Properties predicted by machine learning for known or invented materials (not calculations).

TiWN₂ (0001) (space group R-3m, #166) was studied in ML-RPBE, where its RPBE adsorption energy of H equals -0.55 eV.
Within ML-RPBE, the (111) surface of B7AsO12 (space group P213) is found to have a RPBE adsorption energy of H of 0.71 eV.
VW₇ (110) (space group Im-3m, #229) was studied in an ML model of the study of adsorption in HSE06 (starting from r2SCAN's structures), where its HSE06 adsorption energy of CH₃ equals -0.09 eV.
Ti₂MoN₄ (201) (space group Cmmm, #65) was studied in ML-RPBE, where its RPBE adsorption energy of O equals 0.39 eV.
Ag₂MgSiSe₄ (010) (space group Pmn2₁, #31) was studied in an ML model of the study of adsorption in HSE06 (starting from r2SCAN's structures), where its DFT-HSE06 adsorption energy of atomic sulfur equals 1.12 eV.
Sc₃Al₂Ge₄ (310) (space group C2/m, #12) was studied in ML-RPBE, where its CH₃ adsorption energy (RPBE) equals 0.43 eV.
Within an ML model of the study of adsorption in HSE06+D4 (starting from r2SCAN+rVV10's structures), Co₃SnSe₄ (111) (space group P-43m, #215) is found to have an energy of adsorption of CO from the D4-corrected HSE06 hybrid functional of -1.16 eV.
Within ML-RPBE, Pd₄Ir₅ (010) (space group Imm2, #44) is found to have a RPBE adsorption energy of O of 1.13 eV.